These calculated values have been blurred a little, so none is exact

formula; space group; case; method; remark; result
SiGe, ordered as zinc blende (the real alloy is random); -; B on Si's site next to Ga on Si's site; approximate HSE06; "B_Si–Ga_Si(-2) can rearrange into a lower defect; B_Si(-1) can rearrange into a lower defect"; binding energy with the Fermi level at mid-gap 0.3 eV
HfZrO4; Pc; Ta at a site normally held by Hf adjacent to a single Y atom replacing Hf, an ordered alloy; approximate HSE06; -; binding energy (positive if they attract) (between neutral defects) 4.44 eV
Si2N2O; Cmc21; B_Si substitutional defect adjacent to N substituting for O; approximate HSE06; -; pair binding energy for a Fermi level at the valence band's top 1.93 eV
zinc-blende GaP; -; S-on-P substitution adjacent to one Cd atom in place of a host Ga atom; approximate HSE06; -; binding energy with the Fermi level at the valence band's top 0.57 eV
wurtzite GaN; -; Li on Ga's site next to Si on Ga's site; approximate HSE06; -; binding energy (positive if they attract) (Fermi level at the conduction band's bottom) 1.29 eV
α-quartz SiO2; -; one P atom in place of a host Si atom with substitutional S on the O site as its nearest neighbour; approximate HSE06; -; binding energy of the pair in charge state +1 0.21 eV
InGaZnO4; P2/m; one Sn atom in place of a host Ga atom directly beside the V_Ga defect, an ordered alloy; approximate HSE06; "the host may rearrange around Sn_Ga–v_Ga(+1); the host may rearrange around v_Ga(0); v_Ga can rearrange into a lower defect"; binding energy associated with Sn_Ga(+1) + v_Ga(0) → Sn_Ga–v_Ga(+1) 0.41 eV
CaF2; Fm-3m; Na_Ca-O_F pair; approximate HSE06; "the host may rearrange around Na_Ca–O_F(0); the host may rearrange around O_F(+1)"; reaction energy gain for Na_Ca(-1) + O_F(+1) → Na_Ca–O_F(0) 1.06 eV
diamond cubic Si; Fd-3m; nearest-neighbor pair of interstitial H and P in place of one Si atom; approximate HSE06; -; binding energy at E_F = mid-gap 0.54 eV
wurtzite ZnO; -; Sn on Zn's site next to a vacancy of O; approximate HSE06; -; binding energy (positive if they attract) (between neutral defects) 0.97 eV
wurtzite AlN; -; Ge on Al's site next to Si on Al's site; approximate HSE06; -; binding energy (positive if they attract) (Ge_Al(-1) + Si_Al(+1) → Ge_Al–Si_Al(0)) 0.73 eV
bulk 2H-WSe2; -; Cl_Se-Ta_W complex; approximate HSE06; -; binding energy (Fermi level at mid-gap) 0.7 eV
tetragonal rutile SnO2; -; Ga on Sn's site next to In on Sn's site; approximate HSE06; the host may rearrange around Ga_Sn–In_Sn(0); binding energy in the neutral charge state 1.03 eV
β-Ga2O3; -; lithium at a gallium site beside fluorine on the oxygen site; approximate HSE06; -; binding energy for all-neutral constituents 4.32 eV
beta-Si3N4; P63/m; Mg on the Si sublattice immediately neighbouring the Mg-on-Si substitution; approximate HSE06; -; binding energy with the Fermi level at mid-gap -1.79 eV
HfO2; Pca21; complex of a vacancy left by a missing Hf atom and the F_O substitutional defect at nearest-neighbour separation; approximate HSE06; "F_O–v_Hf can rearrange into a lower defect; v_Hf can rearrange into a lower defect"; binding energy for F_O(+1) + v_Hf(-2) → F_O–v_Hf(-1) 1.33 eV
monoclinic ZrO2; -; Al_Zr-Cl_O complex; approximate HSE06; -; energy released by the reaction Al_Zr(-1) + Cl_O(+1) → Al_Zr–Cl_O(0) 1.7 eV
c-In2O3; -; F on the O sublattice directly beside N on the O sublattice; approximate HSE06; -; E_B (neutral) 1.33 eV
zircon, ZrSiO4; -; single Y atom replacing Zr adjacent to Al occupying one Si site; approximate HSE06; the host may rearrange around Al_Si–Y_Zr(+1); energy lowering upon pairing, Al_Si(+1) + Y_Zr(0) → Al_Si–Y_Zr(+1) 0.1 eV
bixbyite Y2O3; -; Al atom occupying an Y site paired with Ca substituting for Y; approximate HSE06; the host may rearrange around Al_Y–Ca_Y(+1); binding energy of the pair in charge state +1 0.85 eV
germanium; -; C on Ge's site next to interstitial F; approximate HSE06; -; pair binding energy (C_Ge(0) + F_i(-1) → C_Ge–F_i(-1)) 0.25 eV
cubic ZnS; -; nearest-neighbour configuration of a vacant Zn site and a vacancy left by a missing Zn atom; approximate HSE06; "v_Zn–v_Zn(+1) can rearrange into a lower defect; the host may rearrange around v_Zn–v_Zn(+1); v_Zn–v_Zn can rearrange into a lower defect; the host may rearrange around v_Zn(+1)"; energy lowering upon pairing, v_Zn(0) + v_Zn(+1) → v_Zn–v_Zn(+1) 1.47 eV
4H-SiC; -; interstitial F next to interstitial F; approximate HSE06; -; binding energy (positive if they attract) (Fermi level at mid-gap) 0.44 eV
bixbyite Sc2O3; -; F_O substitution beside an Al atom occupying a Sc site; approximate HSE06; -; binding energy evaluated at mid-gap 0.25 eV